Surrogate-model predictions for real and hypothetical materials (not calculations):

CaNiAl (Pnma, #62)
functional: ML-r²SCAN
interband ε2 at 0.75 eV: 47.3

Ba4SnC2 (Cmcm, #63)
functional: ML-r²SCAN
mass-specific isochoric heat capacity at 298 K: 0.232 J/(g K)

Ba4Ti3Si(BO3)8 (R-3c)
functional: ML-r2SCAN+rVV10
ratio of bulk modulus to shear modulus: 2.24

(001)-oriented TeSeO surface (P2_1/m, #11)
functional: ML-r2SCAN+rVV10
predicted energy gap at the surface: 1.53 eV

ScHfCu2As3 (R3m, #160)
functional: ML-r²SCAN
luminous transmittance of a 10 nm thick film: 26.8 %

Rb3TlO3 (P6_3/m, #176)
functional: ML-r2SCAN+U shifted to the HSE06 gap
Abbe number: 11.0

Zr3CO4 (R-3m, #166)
functional: ML-r²SCAN
tensile modulus: 263 GPa

ZrV2Zn3 (P4/mmm, #123)
functional: ML-r²SCAN
product of resistivity and electron mean free path along the least favourable axis: 60 ×10⁻¹⁶ Ω m²